## Ir(111)/wurtzite-type BeO(11−20) interface
ML-r2SCAN+rVV10 results
remark: this method failed a lab check
work of separation: 0.78 J/m²

## Mg(BH4)2 in P42nm
ML-hybrid DFT (HSE06) results
predicted band gap: 6.89 eV

## a-La12.5Si10.8Ta10.4O66.3
an ML model of a learned potential results
density: 5.66 g/cm³

## Pm-3m Ba3SnO(110) on Pm-3m ScF3(110)
ML-r2SCAN+rVV10 results
remark: this method failed a lab check
work of separation: 0.89 J/m²

## AlSbSe4 in I222
ML-r2SCAN+rVV10 results
energy of formation: -0.45 eV per atom

## VMnFeAl in C2/m, (100) surface
an ML model of the study of adsorption in HSE06 (starting from r2SCAN's structures) results
adsorption energy of Cl by HSE06: -2.01 eV

## Cr(SeO3)2 in P21/c, (Se_Cr + Cr_Se) defect complex, charge: 0
ML-r2SCAN+U results
energy to exchange two nearby atoms: 1.66 eV

## YCa4N6 in Cmcm, (100) surface
ML-DFT (r2SCAN) results
work function: 2.40 eV

## CaCd4O5 in I-4, (101) surface
ML-r2SCAN+rVV10 results
surface energy: 1.12 J/m²

## CrCo2Ge3 in P-3m1, neutral vacant Cr site, Cr-rich
ML-DFT (r2SCAN) results
defect formation energy: 0.14 eV

## BiGa16V15Se64 in P1
ML-hybrid DFT (HSE06) results
predicted band gap: 1.07 eV

## B12H23NO4 in P1
ML-r2SCAN+rVV10 results
hole mass: 11.3 m_e